{"formula": "V3Si (trivanadium silicide)", "sg": "Cmme, orthorhombic", "case": "Si and V on each other's sites, charge: 0", "xc": "ML-r2SCAN", "energy to exchange two nearby atoms [eV]": 1.46}
{"formula": "V7Al2O6", "sg": "C2/m, monoclinic", "case": "Al and V on each other's sites, charge: 0", "xc": "ML-r2SCAN", "energy to exchange two nearby atoms [eV]": 1.35}
{"formula": "Sc4Rh", "sg": "I4/m", "case": "Sc and Rh on each other's sites, charge: 0", "xc": "ML-r2SCAN", "energy to exchange two nearby atoms [eV]": 1.74}
{"formula": "In2PtU", "sg": "Cmcm, orthorhombic", "case": "In and Pt on each other's sites, charge: 0", "xc": "ML-r2SCAN", "energy to exchange two nearby atoms [eV]": 1.27}
{"formula": "Zn4TiRh5", "sg": "P4/mmm", "case": "Zn and Ti on each other's sites, charge: 0", "xc": "ML-r2SCAN", "energy to exchange two nearby atoms [eV]": 0.23}
{"formula": "LiScSeS", "sg": "P3m1", "case": "Sc and S on each other's sites, charge: 0", "xc": "ML-r²SCAN+rVV10", "energy to exchange two nearby atoms [eV]": 8.06}
{"formula": "Sb2Se", "sg": "P-3m1, trigonal", "case": "Sb and Se on each other's sites, charge: 0", "xc": "ML-r²SCAN+rVV10", "energy to exchange two nearby atoms [eV]": 0.17}
{"formula": "SnBi2", "sg": "P-3m1", "case": "Sn and Bi on each other's sites, charge: 0", "xc": "ML-r2SCAN", "energy to exchange two nearby atoms [eV]": 0.19}
{"formula": "Ga3In8V6C5", "sg": "Cm, monoclinic", "case": "V and Ga on each other's sites, charge: 0", "xc": "ML-r2SCAN", "energy to exchange two nearby atoms [eV]": 2.34}
{"formula": "Li2CdO2", "sg": "P-3m1", "case": "Li and Cd on each other's sites, charge: 0", "xc": "ML-r2SCAN", "energy to exchange two nearby atoms [eV]": 1.30}
{"formula": "BiAl2Rh2", "sg": "P2_1/m, monoclinic", "case": "Al and Rh on each other's sites, charge: 0", "xc": "ML-r2SCAN", "energy to exchange two nearby atoms [eV]": 2.02}
{"formula": "ZrCoGe3", "sg": "I4mm", "case": "Co and Ge on each other's sites, charge: 0", "xc": "ML-r2SCAN", "energy to exchange two nearby atoms [eV]": 1.81}
{"formula": "NbMn2", "sg": "Immm", "case": "Nb and Mn on each other's sites, charge: 0", "xc": "ML-r2SCAN", "energy to exchange two nearby atoms [eV]": 0.75}
{"formula": "GaScZnO4", "sg": "Cmcm, orthorhombic", "case": "Ga and Zn on each other's sites, charge: 0", "xc": "ML-r2SCAN", "energy to exchange two nearby atoms [eV]": 0.40}
{"formula": "FeMg7Y3", "sg": "P6_3/mmc, hexagonal", "case": "Mg and Y on each other's sites, charge: 0", "xc": "ML-r2SCAN", "energy to exchange two nearby atoms [eV]": 0.69}
{"formula": "Rh4Ca", "sg": "R-3m", "case": "Rh and Ca on each other's sites, charge: 0", "xc": "ML-r2SCAN", "energy to exchange two nearby atoms [eV]": 2.45}